Surrogate-model predictions for known or invented materials (not first-principles results)

When tetragonal Pd5RhTb in P4/mmm is calculated with ML-r2SCAN, the v_m is 2.51 km/s.

We ran ML-r2SCAN on cubic Ru3HfB in Pm-3m and found that its v_m is 4.05 km/s.

When orthorhombic Ir4TaTh7Lu in Pmmm is calculated with ML-r2SCAN, the v_m is 1.74 km/s.

We ran ML-r2SCAN+U on triclinic V3Sc2O9 in P-1 and found that its v_m is 5.05 km/s.

We ran ML-r2SCAN on RaAsO3Cl in Pnma and found that its v_m is 2.14 km/s.

When tetragonal W5V4Nb in P4/mmm is calculated with ML-r2SCAN, the v_m is 2.36 km/s.

We ran ML-r2SCAN on tetragonal Zn2CoFeP2 in P-4m2 and found that its v_m is 3.58 km/s.

When PtSn4 in Ccce is calculated with ML-r2SCAN, the v_m is 2.19 km/s.

When monoclinic Ti4PdSe8 in C2/m is calculated with ML-r2SCAN, the v_m is 2.53 km/s.

We ran ML-r2SCAN on hexagonal Cr21Lu2B3Cl40 in P-6m2 and found that its v_m is 2.25 km/s.

When triclinic WLaCa2O6 in P-1 is calculated with ML-r2SCAN+U, the v_m is 3.46 km/s.

When monoclinic W2Li2O7 in C2 is calculated with ML-r2SCAN, the v_m is 2.56 km/s.